Estimates, from a fitted model

Columns: ML-estimated Debye temperature θ_D [K]; ML-estimated modulus of rigidity [GPa]; ML-estimated highest phonon frequency ω_max [cm⁻¹]
Co₁₂ScB₆ 569, 106, 605
Cu₂CaAs₂ 281, 31.0, 221
Hf₀.₉₅P₀.₀₅ 237, 56, 233
Al₂Cu₀.₀₃Ba₀.₉₇O₄ 435, 42.4, 947
Ir₄Cu₃KC₁₂ 358, 68, 1365
Re₀.₁₆Co₀.₈₄ 432, 107, 277
Cd₀.₄₃Ba₀.₅₇ 138, 9.5, 104
NiCoSe2 277, 36.1, 278
Pb₁₂Fe₄Sr 151, 19.6, 165
TmHAu 233, 38.9, 702
Ni₄Sb₄.₂Sn₇.₈ 249, 38.2, 202
HfSbPd2 194, 36.0, 161
TmSnP 261, 38.2, 298
Bi₂Zn₂O₇ 344, 53, 683
AlSb₃ 223, 25.7, 260
Sr₂As₂Se₅ 206, 17.9, 257